Q: What does ML-HSE06 give for melt-quenched amorphous SiAlYO$_x$N$_y$ (Si:Al:Y = 60:21:19, O:N = 76:24) (remark: a learned potential made the glass)?
A: The estimated bandgap energy with band tails included is 4.7 eV.

Q: What does ML-r2SCAN+U+rVV10 give for the (100) surface of Li5BiO6 [C2/m]?
A: The valence band maximum below the vacuum level is 5.9 eV.

Task: estimate the ML-r2SCAN+rVV10 result for melt-quenched amorphous Al$_{0.55}$Sr$_{0.45}$O$_{1.275}$ (remark: a learned potential made the glass).
Answer: E-modulus 79 GPa

Q: What does ML-GGA-PBEsol give for the (310) surface of Ba3As4N12 [Im-3]?
A: The γ$_{surf}$ is 0.4 J m-2.

Q: What does ML-r²SCAN give for orthorhombic Y$_3$MgOsIr$_2$Zn$_2$ [Amm2]?
A: The shear modulus is 42 GPa.

Task: estimate the ML-r²SCAN result for the (10-1) surface of YSc5N6 [C2/m] (from the bulk band edges).
Answer: valence band maximum below the vacuum level 3.7 eV

Q: What does ML-HSE06 give for double perovskite La$_2$MgHfO$_6$ (remark: without LO-TO splitting)?
A: The highest optical phonon frequency at Γ is 695 cm⁻¹.

Q: What does ML-r²SCAN give for hexagonal In$_3$AgPd$_4$Au$_6$ [P6/mmm]?
A: The shear modulus is 34 GPa.

Task: estimate the ML-r²SCAN result for hexagonal Sc$_2$Nb$_2$GeAsPt$_2$ [P$\bar{6}$m2].
Answer: enthalpy of formation -1.0 eV/atom

Task: estimate the ML-r2SCAN+rVV10 with HSE06 band edges result for substitutional Ni on the Hf site (NiHf) in trigonal hafnium molybdate [P$\bar{3}$1c] (remark: further charges may be stable).
Answer: (+/0) defect level above the top of the valence band 0.9 eV

Task: estimate the ML-r²SCAN result for cubic TeMoO$_4$ [Fm$\bar{3}$m].
Answer: bulk modulus B 178 GPa

Q: What does ML-r²SCAN give for tetragonal Ba$_2$CdGe$_2$O$_7$ [P$\bar{4}$2$_1$m]?
A: The estimated band gap is 3.5 eV.